compound & symmetry & functional & remark & highest phonon wavenumber at q = 0 (without LO–TO splitting) [cm-1] \\
\hline
RbGdP$_2$S$_6$ & P$\bar{1}$, no. 2 & ML-r2SCAN+rVV10 & without LO-TO splitting & 636 \\
Cs$_3$K$_6$VCuF$_{22}$ & P3m1, no. 156 & ML-r2SCAN+U & without LO-TO splitting & 674 \\
RbKTe$_2$ & Pbam, no. 55 & ML-r2SCAN & without LO-TO splitting & 170 \\
InGe3N5 & Pc & ML-HSE06 & without LO-TO splitting & 968 \\